Estimated by a model fitted to DFT

When Co_i-Ga_Al in sapphire (Al2O3) is calculated with surrogate HSE06, the E_bind (isolated defects minus complex) for neutral defects is 0.57 eV.

When interstitial germanium (Ge_i) diffusion in AlAs (F-43m) (zinc-blende, q=+2) is calculated with surrogate r2SCAN, the migration barrier is 1.47 eV.

When V_Hf-W_Hf in HfO2 (Pca2_1) is calculated with ML-HSE06, the E_bind (isolated defects minus complex) for W_Hf (q = 0) + V_Hf (q = -4) -> (W_Hf–V_Hf) (q = -4) is 0.19 eV.

When vacancy-mediated nickel diffusion on the zirconium sublattice in O2Zr (P2_1/c) (monoclinic, q=+2) is calculated with estimated r2SCAN, the migration barrier is 3.01 eV.